Neural-network predictions for known or invented materials (not simulated directly):

Ca₂P₇Br in No. 198 by ML-DFT (r2SCAN) -> CBM effective mass 3.4 m₀
NbMg₂N₃ in No. 36 by ML-r²SCAN, without spin-orbit coupling, over all directions -> CBM effective mass 1.14 m₀
TlCa₂F₈ in No. 12 by ML-DFT (r2SCAN) -> CBM effective mass 10.0 m₀
Sr₂MnB₂O₆ in No. 12 by ML-r²SCAN+U -> CBM effective mass 0.58 m₀
PuH₂Cl₂ in No. 166 by ML-r²SCAN+rVV10 -> CBM effective mass 14.0 m₀
TiTe₂O₈ in No. 163 by ML-r²SCAN+rVV10, without spin-orbit coupling, over all directions -> CBM effective mass 0.65 m₀
InBiLa₂O₇ in No. 74 by ML-DFT (r2SCAN) -> CBM effective mass 0.46 m₀
HgRb₂Br₃Cl in No. 71 by ML-r²SCAN+rVV10 -> CBM effective mass 0.37 m₀